Estimates for ideal, clean interfaces

Q: What does ML-r2SCAN+rVV10 give for tetragonal BiOBr(001) on a tetragonal Pb$_{2}$ZrTiO$_{6}$(100) [perovskite (110)] substrate?
A: The work of separation (WoS) is 0.35 J/m².

Q: What does ML-r2SCAN+rVV10 give for cubic TiIr$_{3}$(110) on a tetragonal ZnF$_{2}$(110) substrate (remark: this method failed a lab check: work of separation)?
A: The work of separation (WoS) is 1.39 J/m².

Task: estimate the ML-r2SCAN+rVV10 result for rhombohedral B(01$\bar{1}$2) on an ε-ZnO$_{2}$H$_{2}$(101) substrate.
Answer: work of separation (WoS) 1.91 J/m²

Task: estimate the ML-r2SCAN+rVV10 result for fcc Cu(100) on a tetragonal ZrH$_{2}$(112) substrate.
Answer: work of separation (WoS) 2.35 J/m²

Task: estimate the ML-r2SCAN+rVV10 result for face-centered cubic Ni(100) on an orthorhombic SrSnO$_{3}$(101) substrate (remark: this method failed a lab check: work of separation).
Answer: work of separation (WoS) 2.35 J/m²

Task: estimate the ML-r2SCAN+rVV10 result for C15 PrMg$_{2}$(110) on a monoclinic TaSb$_{2}$(001) substrate.
Answer: work of separation (WoS) 2.58 J/m²

Task: estimate the ML-r2SCAN+rVV10 result for cubic HfRu(111) on a hexagonal Ti(0001) substrate.
Answer: work of separation (WoS) 5.16 J/m²

Task: estimate the ML-r2SCAN+rVV10 result for α-SrUO$_{4}$(01$\bar{1}$2) on a monoclinic Y$_{2}$Si$_{2}$O$_{7}$(110) substrate.
Answer: work of separation (WoS) 1.35 J/m²

Q: What does ML-r2SCAN+rVV10 give for P42/mnm MgF2(110) on Imma MgB7(011)?
A: The work of separation (WoS) is 1.17 J/m².

Task: estimate the ML-r2SCAN+rVV10 result for cubic Ca(100) on a cubic SrS(100) substrate (remark: this method failed a lab check: work of separation).
Answer: work of separation (WoS) 0.5 J/m²

Q: What does ML-r2SCAN+rVV10 give for I41/amd Sn(110) on P-3m1 ZrTe2(0001)?
A: The work of separation (WoS) is 0.41 J/m².

Q: What does ML-r2SCAN+rVV10 give for tetragonal LaCuOS(001) on an orthorhombic SiS$_{2}$(010) substrate?
A: The work of separation (WoS) is 0.62 J/m².

Q: What does ML-r2SCAN+rVV10 give for orthorhombic Pd$_{3}$B(001) on a hexagonal Nb$_{2}$AlC(0001) substrate?
A: The work of separation (WoS) is 4.37 J/m².

Task: estimate the ML-r2SCAN+rVV10 result for hexagonal LaZn$_{5}$(10$\bar{1}$0) on an orthorhombic RuGa$_{2}$(111) substrate (remark: this method failed a lab check: work of separation).
Answer: work of separation (WoS) 2.45 J/m²

Q: What does ML-r2SCAN+rVV10 give for La(001) bonded to CaCO$_{3}$(10$\bar{1}$4) (remark: this method failed a lab check: a work of adhesion's change between two substrates)?
A: The interfacial cleavage energy is 0.61 J/m².

Q: What does ML-r2SCAN+rVV10 give for hexagonal Zr$_{5}$Al$_{3}$C(0001) on a cubic Fe(100) substrate?
A: The work of separation (WoS) is 3.86 J/m².

Task: estimate the ML-r2SCAN+rVV10 result for tetragonal VNi$_{3}$(001) on a cubic RuAl(110) substrate.
Answer: work of separation (WoS) 5.09 J/m²

Q: What does ML-r2SCAN+rVV10 give for Cmcm HfGe2(010) on Fm-3m HgPo(110)?
A: The work of separation (WoS) is 1.65 J/m².

Q: What does ML-r2SCAN+rVV10 give for hexagonal C(0001) on a hexagonal WC(10$\bar{1}$0) substrate?
A: The work of separation (WoS) is 0.68 J/m².

Task: estimate the ML-r2SCAN+rVV10 result for α-Ga(100) on a hexagonal Hf$_{2}$S(0001) substrate.
Answer: work of separation (WoS) 3.35 J/m²

Q: What does ML-r2SCAN+rVV10 give for Mg(0001) bonded to Ti-terminated TiB$_{2}$(0001) (remark: this method has passed no lab check, and failed one on pairs that react)?
A: The interfacial cleavage energy is 2.74 J/m².

Task: estimate the ML-r2SCAN+rVV10 result for AlB2-type YbSi$_{2}$(11$\bar{2}$0) on a hexagonal Cd(0001) substrate.
Answer: work of separation (WoS) 1.02 J/m²

Task: estimate the ML-r2SCAN+rVV10 result for tetragonal Mo$_{2}$B(211) on a tetragonal FeNi(001) substrate.
Answer: work of separation (WoS) 4.97 J/m²

Task: estimate the ML-r2SCAN+rVV10 result for orthorhombic CsS(011) on a tetragonal Ag$_{2}$BaGeS$_{4}$(110) substrate.
Answer: work of separation (WoS) 0.47 J/m²

Task: estimate the ML-r2SCAN+rVV10 result for cubic YZn(110) on a cubic Laves phase ScNi$_{2}$(100) substrate.
Answer: work of separation (WoS) 3.04 J/m²

Q: What does ML-r2SCAN+rVV10 give for hexagonal Hf$_{5}$Si$_{3}$(10$\bar{1}$0) on a tetragonal CaHCl(001) substrate (remark: this method failed a lab check: work of separation)?
A: The work of separation (WoS) is 0.65 J/m².

Task: estimate the ML-r2SCAN+rVV10 result for hexagonal NiSb(10$\bar{1}$0) on a hexagonal Co(10$\bar{1}$0) substrate.
Answer: work of separation (WoS) 2.76 J/m²

Task: estimate the ML-r2SCAN+rVV10 result for Im-3m Cr(100) on Pn-3m SiC2N4(100) (remark: this method failed a lab check: work of separation).
Answer: work of separation (WoS) 2.11 J/m²

Q: What does ML-r2SCAN+rVV10 give for Fm-3m KH(100) on Pbca PdSe2(001)?
A: The work of separation (WoS) is 0.45 J/m².

Task: estimate the ML-r2SCAN+rVV10 result for rhombohedral ZnGeO$_{3}$(0001) on a trigonal Ge$_{2}$As$_{2}$Te$_{5}$(0001) substrate.
Answer: work of separation (WoS) 0.57 J/m²

Q: What does ML-r2SCAN+rVV10 give for orthorhombic Pd$_{3}$S(111) on a face-centered cubic Ni(111) substrate?
A: The work of separation (WoS) is 3.1 J/m².

Q: What does ML-r2SCAN+rVV10 give for La(111) on N-ended TaN(11−21) (ε-TaN structure) (remark: this method has passed no lab check, and failed one on pairs that react)?
A: The interfacial cleavage energy is 3.06 J/m².